Sr₅PbF₁₅ [P3], at 300 K by ML-r²SCAN => isotope-pure lattice thermal conductivity (LTC) 1.26 W m-1 K-1
GeNb₂O₆ [R3m], at 300 K by ML-r²SCAN => isotope-pure lattice thermal conductivity (LTC) 2.02 W m-1 K-1
Eu₂RuH₆ [Fm3̄m], temperature: 300 by ML-r²SCAN+rVV10 => isotope-pure κph at T = 300 K, averaged over directions (BTE, r2SCAN) 11.8 W m-1 K-1
CrFeMoO₇ [P1̄], at 300 K by ML-r²SCAN+U => isotope-pure lattice thermal conductivity (LTC) 1.84 W m-1 K-1
GdIn₂O₄ [P31m], at 300 K by ML-r²SCAN => isotope-pure lattice thermal conductivity (LTC) 6.3 W m-1 K-1
CaTi₃Pb₂O₉ [Pnnm], temperature: 300 by ML-r²SCAN => isotope-pure κph at T = 300 K, averaged over directions (BTE, r2SCAN) 2.19 W m-1 K-1
Na₃Sb [P6₃/mmc], at 300 K by ML-r²SCAN => isotope-pure lattice thermal conductivity (LTC) 1.20 W m-1 K-1
LiBaSb [Pnma], at 300 K by ML-r²SCAN => isotope-pure lattice thermal conductivity (LTC) 2.15 W m-1 K-1
YZn2PN4 [I-42m], at 300 K by ML-r²SCAN => isotope-pure lattice thermal conductivity (LTC) 12.5 W m-1 K-1
InAgBSbS₆ [Pc], at 300 K by ML-r²SCAN+rVV10 => isotope-pure lattice thermal conductivity (LTC) 0.74 W m-1 K-1
LaNaSnO6 [P-31c], at 300 K by ML-r²SCAN => isotope-pure lattice thermal conductivity (LTC) 3.5 W m-1 K-1
Pb₇Sb₈S₁₉ [C2/c], at 300 K by ML-r²SCAN+rVV10 => isotope-pure lattice thermal conductivity (LTC) 0.56 W m-1 K-1
BaBeS₂ [I4̄2d], temperature: 300 by ML-r²SCAN+rVV10 => isotope-pure κph at T = 300 K, averaged over directions (BTE, r2SCAN) 3.01 W m-1 K-1
InAgHgAs₂S₃ [Pmn2₁], temperature: 300 by ML-r²SCAN+rVV10 => isotope-pure κph at T = 300 K, averaged over directions (BTE, r2SCAN) 0.52 W m-1 K-1
CaGa2O4 [P21], at 300 K by ML-r²SCAN => isotope-pure lattice thermal conductivity (LTC) 2.14 W m-1 K-1
Ba₂CaSi₄Y₂O₁₄ [I4̄2m], at 300 K by ML-r²SCAN => isotope-pure lattice thermal conductivity (LTC) 2.05 W m-1 K-1
BaBe₂P₂ [P3̄m1], temperature: 300 by ML-r²SCAN => isotope-pure κph at T = 300 K, averaged over directions (BTE, r2SCAN) 10.1 W m-1 K-1
Ca₂ZnGe₃O₆ [P1], at 300 K by ML-r²SCAN => isotope-pure lattice thermal conductivity (LTC) 2.28 W m-1 K-1
PtSeS [P3m1] by ML-r²SCAN+D4 => isotope-pure κph at T = 300 K, averaged over directions (BTE, r2SCAN) 64 W m-1 K-1
La2GeBi2O8 [Pbcn], at 300 K by ML-r²SCAN => isotope-pure lattice thermal conductivity (LTC) 1.42 W m-1 K-1
HfTi₂Pt₄Sb₄ [I4̄2m], at 300 K by ML-r²SCAN => isotope-pure lattice thermal conductivity (LTC) 10.3 W m-1 K-1
Fr₂Rb₂ZnAs₂ [R3̄m], at 300 K by ML-r²SCAN+rVV10 => isotope-pure lattice thermal conductivity (LTC) 0.62 W m-1 K-1
Al₄SnSb₂S [I4̄2m], at 300 K by ML-r²SCAN+rVV10 => isotope-pure lattice thermal conductivity (LTC) 15.8 W m-1 K-1
Zn₂SnWO₆ [P2₁/c], at 300 K by ML-r²SCAN+U => isotope-pure lattice thermal conductivity (LTC) 1.75 W m-1 K-1
Ra3MgTaNbO9 [P3m1], at 300 K by ML-r²SCAN => isotope-pure lattice thermal conductivity (LTC) 4.6 W m-1 K-1
LuScSb₂Pb₄O₁₂ [Pca2₁] by ML-r²SCAN => isotope-pure κph at T = 300 K, averaged over directions (BTE, r2SCAN) 1.27 W m-1 K-1
AlSi4P [P3m1], at 300 K by ML-r²SCAN => isotope-pure lattice thermal conductivity (LTC) 72 W m-1 K-1
Ca₂As₂O₇ [Imma], at 300 K by ML-r²SCAN => isotope-pure lattice thermal conductivity (LTC) 4.8 W m-1 K-1
Cd2Al2O5 [R3m] by ML-r²SCAN => isotope-pure κph at T = 300 K, averaged over directions (BTE, r2SCAN) 4.9 W m-1 K-1
PbDyBi₃Ge₃O₁₃ [P3], temperature: 300 by ML-r²SCAN => isotope-pure κph at T = 300 K, averaged over directions (BTE, r2SCAN) 0.84 W m-1 K-1
LiCu₂Ge₃SbSe₆S₄ [C2/c], at 300 K by ML-r²SCAN => isotope-pure lattice thermal conductivity (LTC) 1.14 W m-1 K-1
Ba₆Sb₃P [P2₁/c] by ML-r²SCAN => isotope-pure κph at T = 300 K, averaged over directions (BTE, r2SCAN) 0.48 W m-1 K-1